Compound; Space group; Theory; Electronic dielectric constant
Sr21B6N20; Cmc2_1, no. 36; ML-r2SCAN and HSE06; 4.47
rubidium potassium cadmium fluoride (RbK2CdF5); Immm, no. 71; ML-DFT-r2SCAN; 2.06